Crystal & Symmetry & Case & Functional & Remark & Result \\
\hline
NaSbO₃/BaₓPb₁₋ₓHfO₃ (x = 0.5), pseudomorphic on Sr₀.₅Pb₀.₅HfO₃(001) & - & - & an ML model of a dielectric-dependent hybrid+SOC & this method failed a lab check & hole barrier from NaSbO₃ into Ba₀.₅Pb₀.₅HfO₃ -0.89 eV \\
CrMo₂Se₄Te₂(011̄1) & P3m1, No. 156 & from the bulk band edges & ML-HSE & - & valence band maximum below the vacuum level 5.20 eV \\
amorphous Zr0.7Zn0.3O1.24N0.31 on GaN & - & - & ML-r2SCAN with hybrid band edges & a learned potential made the glass; this method failed a lab check & electron barrier height 0.91 eV \\
C₁₂H₁₆F₃KMnO₁₅ & P1, No. 1 & - & ML-r2SCAN+U+rVV10 & - & bulk modulus B0 22.1 GPa \\
bilayer NaNbI6 & - & - & ML-r2SCAN+rVV10 & this method failed a lab check & work of adhesion 0.233 J/m^2 \\
BaNiO₈Pb₂Sr₂ & C2, No. 5 & aluminum atom occupying an oxygen lattice site & ML-r2SCAN with HSE06 band edges & further charges may be stable & transition level ε(0/-) measured from the VBM 1.51 eV \\
In₂OS₇Tb₂Zn₂ & P1, No. 1 & for T = 300 K & ML-r²SCAN & - & κL (isotopically pure) 2.30 W/m-K \\
Br₄CsKMg(301̄) & P2₁/m, No. 11 & - & ML-r2SCAN+rVV10 & - & surface energy per unit area 0.20 J/m^2 \\